Predictions of a model fitted to DFT for real and hypothetical materials (not simulated directly)

| crystal | functional | shortest distance across the interface [angstrom] |
|---|---|---|
| Fd-3m LuIr2(110) grown on R-3m Ba2NF(10-14) | ML-r2SCAN+rVV10 | 1.98 |
| P2_1/c Ba2TiO4(010) grown on Fd-3m Ge(111) | ML-r2SCAN+rVV10 | 1.86 |
| F-43m InSb(110) grown on Pm-3m RbHgF3(110) | ML-r2SCAN+rVV10 | 2.04 |
| C2/m As2Te3(001) on I4/mcm Zr2Ni(110), fit 4 | ML-r2SCAN+rVV10 | 2.54 |
| Cmcm CrB(010) grown on Fddd InOF(100) | ML-r2SCAN+rVV10 | 1.82 |
| R-3m Bi2Te2Se(0001) grown on I-42d CuInSe2(101) | ML-r2SCAN+rVV10 | 3.01 |
| I4_1/amd YPO4(100) grown on F-43m InP(100) | ML-r2SCAN+rVV10 | 2.32 |
| P4/nmm CaHI(001) grown on I-42d CdSnP2(100) | ML-r2SCAN+rVV10 | 3.56 |